Approximate values from a learned model:

formula & symmetry & system & method & remark & result \\
\hline
trigonal Cr2Co3Ge & #164 & (10-12) surface plane & ML-r2SCAN & - & vacuum work function 4.6 eV \\
monoclinic C5H6N3NaO7 & #11 & - & ML-HSE06 & - & estimated energy gap 3.5 eV \\
TaNb3GaCo5S14 & F-43m & - & ML-r2SCAN and r2SCAN+rVV10 & - & clamped-ion dielectric permittivity ε(∞) 12 \\
Al0.5625Ga0.4375As/Al0.4375Ga0.5625As0.625P0.375 on In0.875Ga0.125P(001) & - & - & ML-HSE06 + SOC & this method failed a lab check & Ev(Al0.5625Ga0.4375As) - Ev(Al0.4375Ga0.5625As0.625P0.375) 0.0 eV \\
rhombohedral NdAl12Cu13Pd4 & #166 & (10-11) surface plane & ML-r2SCAN & - & surface formation energy 1.5 J/m2 \\
amorphous SiO2/HfO2 interface modified by an oxide layer of 50 at.% Dy and 50 at.% Ge on a cation basis & - & - & ML-r2SCAN & a learned potential made the glass; this method failed a lab check; the HfO2 is largely crystalline & ΔVt -0.20 V \\
tetragonal SrCuNiF6 & #102 & - & ML-HSE06 & - & estimated energy gap 4.2 eV \\
NiZr(IO3)6 & P-1 & - & ML-r2SCAN & - & estimated energy gap 2.8 eV \\